formula & method & ideal work of separation (unrelaxed) [J/m2] \\
\hline
Bi (01-12)/1L PtS$_{2}$ junction & ML-r2SCAN+rVV10 & 0.4 \\